At the ML-hybrid DFT (HSE06) level, BiNb3O9 [P21/m] shows an electronic dipole polarizability of 24.5 Å³ per formula unit.

At the ML-r²SCAN+rVV10 level, the (010) Cs2Te2S surface [Cc] shows a predicted band gap at the surface of 0.96 eV.

At the ML-DFT (r2SCAN) level, ZrMn2Si2 [I4/mmm] shows an imaginary part of the interband dielectric function at 5 eV of 9.4.

At the ML-r²SCAN shifted to the HSE06 gap level, K3Li3S2O12 [P-1] shows a refractive index in the long-wavelength limit of 1.501.

At the ML-r²SCAN+U level, NiLu2O4 [Pc] shows a linear pressure coefficient of E_g of -14 meV/GPa.

At the ML-DFT (r2SCAN) level, CrHf5N6 [I4/mmm] shows an elastic stiffness constant C11 of 536 GPa.

At the ML-DFT (r2SCAN) level, Fe2Rh6Pt [C2/m] shows a ρλ product along the least favorable axis of 15.6 ×10⁻¹⁶ Ω m².

According to ML-DFT (r2SCAN), TbMnGe [Pnma] has an rms electron group velocity at E_F of 1.80 ×10⁵ m/s.

According to ML-DFT (r2SCAN), Y2Nb5Fe3CoGe5B2 [P-4m2] has an elastic stiffness constant C33 of 264 GPa.

According to ML-DFT (r2SCAN), ZrCu2Ge2 [I4/mmm] has a transverse acoustic velocity of 2.31 km s⁻¹.

At the ML-DFT (r2SCAN) level, La2Pd4Ge3Si [P-4m2] shows a min. plasma freq. of 2.98 eV.

At the ML-DFT (r2SCAN) level, PdAg3Au4 [I4/mmm] shows a Fermi-level density of states of 0.268 per eV per atom.

According to ML-r²SCAN shifted to the HSE06 gap with spin–orbit coupling, BiPSe4 [P21/c] has an E_onset (direct absorption, α = 10/μm) of 1.97 eV.

According to ML-r²SCAN+rVV10, Ca2LaHfPdRh [Cm] has a product of resistivity and mean free path of 26.0 ×10⁻¹⁶ Ω m².

At the ML-DFT (r2SCAN) level, AgAlZr3O8 [P-1] (at 300 K) shows a median relaxation time τ of the heat carriers of 3.27 ps.

At the ML-r²SCAN with HSE06 band edges level, Ti3Ir on a 6H-SiC(0001) substrate (remark: this method failed a lab check) shows a p-SBH of 2.16 eV.

At the ML-r²SCAN+U level, BaLaMnNbO6 [P1] shows an energy offset ΔE to the next same-spin valence band of 0.023 eV.

According to ML-DFT (r2SCAN), TaAg2Pt [Ama2] has a reflectivity at the dip wavelength of 46.8 %.

At the ML-DFT (r2SCAN) level, CaBMo2Rh [P4/mnc] shows an abs. cross section per particle volume (small sphere in water, 700–1350 nm) of 4.50 μm²/μm³.

According to ML-DFT (r2SCAN), ZrSc2GaSb [Pm] has an imaginary part of the interband dielectric function at 1.25 eV of 22.0.

According to ML-DFT (r2SCAN), Hf2CrNi [P4/mmm] has a magnetization of 0.196 T.

According to ML-DFT (r2SCAN), Mg6CdBi [P-6m2] has a ρ × λ (best axis) of 15.3 ×10⁻¹⁶ Ω m².

According to ML-DFT (r2SCAN), LiAl3Sn4Rh2 [C2/m] has an imaginary relative permittivity (2nk) at 633 nm of 24.5.

According to ML-DFT (r2SCAN), Ca3WO5Cl2 [Pnma] has a predicted E_gap with SO coupling of 4.00 eV.

According to ML-DFT (r2SCAN), Ba3InHO4 [Pnma] has an average sound velocity of 2.64 km s⁻¹.

According to ML-DFT (r2SCAN), As3CeP7 [Imm2] has a r2SCAN band gap without spin-orbit coupling of 0.53 eV.

At the ML-r²SCAN+rVV10 level, NaTlAg2S2 [P-3m1] shows a cohesive energy of 3.15 eV per atom.

At the ML-r²SCAN+rVV10 level, tantalum monosulfide (TaS) [P21/m] shows a cell volume per atom of 16.6 Å3/atom.

According to ML-r²SCAN+U, C7H10CoN2O11 [P-1] has an incompressibility K of 23 GPa.

According to ML-DFT (r2SCAN), Sc2TiZrN4 [P2/m] has an imaginary part of the interband dielectric function at 1.25 eV of 3.37.

According to ML-r²SCAN+U+rVV10, YNiO(AsO4) [P-1] has a predicted E_gap with SO coupling of 3.46 eV.

According to ML-r²SCAN with spin–orbit coupling, Rb2VOF5 [I4mm] has a SOC-corrected r2SCAN band gap of 3.22 eV.